## BiO6ScW (P-31c, #163), neutral O vacancy (V_O), O-rich
ML-DFT-r2SCAN results
formation energy: 4.57 eV

## AgCuO4Pt (Imma, #74), neutral Cu vacancy (V_Cu), Cu-rich
ML-r2SCAN+U results
formation energy: 2.91 eV

## Fe3KS7SiY (P21/m, #11), neutral S vacancy (V_S), S-rich
ML-r2SCAN+rVV10 results
formation energy: 2.88 eV

## O6RhScSr3 (R-3c, #167), neutral Sc vacancy (V_Sc), Sc-rich
ML-r2SCAN+U results
formation energy: 9.95 eV

## BaGeO8P2 (C2/m, #12), neutral P vacancy (V_P), P-rich
ML-DFT-r2SCAN results
formation energy: 12.88 eV

## AuInSc3Zn3 (P4/m, #83), neutral Sc vacancy (V_Sc), Sc-rich
ML-DFT-r2SCAN results
formation energy: 2.21 eV

## Sc6CuGaC2 (Fm-3m), neutral C vacancy, C-rich
ML-DFT-r2SCAN results
formation energy: 1.83 eV

## SrGa2Si2O8 (C2/c), neutral O vacancy, O-rich
ML-DFT-r2SCAN results
formation energy: 4.33 eV